Rough figures, taken from calculations and perturbed at random

Task: estimate the approximate hybrid DFT (HSE06) result for Al on Hf's site next to S on O's site in monoclinic HfO2 in P21/c (remark: a level of Al_Hf–S_O may be missing).
Answer: binding energy (positive if they attract) (between neutral defects) 2.42 eV